crystal, symmetry, method, Debye sound velocity v_D [km s⁻¹]
monoclinic Ca3Al2TaO8, P2_1, ML-r²SCAN, 4.36
Ca2IrPd3Ga4, P-4m2, ML-r²SCAN, 2.15
rhombohedral Ba3Sr2Mn2, R-3m, ML-r²SCAN, 1.53
tetragonal YNiIrSi2, I-4m2, ML-r²SCAN, 3.59